These calculated values have been blurred a little, so none is exact.

The short answer is that the approximate r2SCAN unrelaxed work of separation for Zr3Mo on a-Al2O3 (remark: a learned potential made the glass) is about 2.76 J/m².
With the approximate r2SCAN functional, the unrelaxed work of separation for IrNi on a-HfO2 (remark: a learned potential made the glass) works out to about 1.52 J/m².
Here the unrelaxed work of separation for largely disordered Zr3Lu on a-ZrO2, with 7 interfacial O atoms per nm² (remark: a learned potential made the glass) is given by approximate r2SCAN as 3.69 J/m².
The unrelaxed work of separation that approximate r2SCAN assigns to crystalline Os on a-HfO2 (remark: a learned potential made the glass) is about 0.52 J/m².
With approximate r2SCAN, the unrelaxed work of separation for crystalline Zr3ScC4 on a-HfO2, with 7 interfacial O atoms per nm² (remark: a learned potential made the glass) is 2.6 J/m².
What does approximate r2SCAN give for the unrelaxed work of separation of crystalline BeCr on a-Al2O3, with 2 interfacial O atoms per nm² (remark: a learned potential made the glass)? about 1.96 J/m².
The table lists the approximate r2SCAN unrelaxed work of separation for crystalline HfNbC2 on a-Al2O3, with 2 interfacial O atoms per nm² (remark: a learned potential made the glass) as about 2.86 J/m².
The approximate r2SCAN+rVV10 functional places the unrelaxed work of separation for monolayer ZrNCl on As(01-12) at about 0.47 J/m².
Entry for Re3Fe on amorphous Al2O3 (remark: a learned potential made the glass): approximate r2SCAN unrelaxed work of separation = 2.38 J/m².
For Sb3Tc on a-Al2O3 (remark: a learned potential made the glass), the unrelaxed work of separation expected from approximate r2SCAN is about 0.06 J/m².
System: crystalline Au3W on a-Al2O3 (remark: a learned potential made the glass); functional: approximate r2SCAN; unrelaxed work of separation: 1.13 J/m².
Within the approximate r2SCAN approximation, the unrelaxed work of separation for crystalline Al on a-ZrO2 (remark: a learned potential made the glass) takes the value 2.9 J/m².
The table lists the approximate r2SCAN+rVV10 unrelaxed work of separation for the monolayer GeS/Cu (100) interface as 1.54 J/m².
The value we adopt for the approximate r2SCAN+rVV10 unrelaxed work of separation of the monolayer GeS/CoSi2 (111) interface (remark: the sheet didn't stay whole) is about 1.0 J/m².
With the approximate r2SCAN functional, the unrelaxed work of separation for crystalline Hf3ZrN4 on a-ZrO2, with 2 interfacial O atoms per nm² (remark: a learned potential made the glass) works out to 4.53 J/m².
The approximate r2SCAN+rVV10 unrelaxed work of separation for monolayer MoTe2 on Ti(11-20) (remark: the sheet didn't stay whole) is 2.39 J/m².
Note that the approximate r2SCAN+rVV10 unrelaxed work of separation for the monolayer ZrSe3/TiC (100) interface is 0.13 J/m².
For the unrelaxed work of separation for the monolayer SnSe/Al (111) interface, the approximate r2SCAN+rVV10 value is 0.62 J/m².
